Estimates, from a fitted model

For each compound: ML-estimated band-gap energy [eV]; ML-estimated bulk modulus K [GPa]; ML-estimated mean atomic volume [Å³]; ML-estimated formation enthalpy [eV atom⁻¹]
K<sub>2</sub>Pd<sub>0.99</sub>Mn<sub>0.01</sub>N<sub>2</sub>Cl<sub>2</sub>O<sub>4</sub> = 2.44, 16.0, 19.23, -0.94
Be<sub>0.25</sub>Zn<sub>0.75</sub>S = 4.11, 85, 18.31, -1.09
NaGdP<sub>2</sub>S<sub>6</sub> = 2.87, 34.9, 22.0, -1.12
Sr<sub>3</sub>W<sub>1.94</sub>Zr<sub>0.06</sub>N<sub>6</sub> = 1.66, 106, 15.72, -0.99
La<sub>0.04</sub>O<sub>4</sub>Se<sub>4</sub>Sm<sub>4</sub>Ti<sub>0.96</sub> = 0.36, 83, 19.80, -2.88
Ba<sub>3</sub>WN<sub>4</sub> = 2.20, 66, 20.5, -1.06
N<sub>0.05</sub>Kr<sub>0.95</sub> = 8.66, 5.4, 42.0, -0.67
Y<sub>1.9</sub>La<sub>0.1</sub>O<sub>3</sub> = 5.74, 146, 15.12, -3.93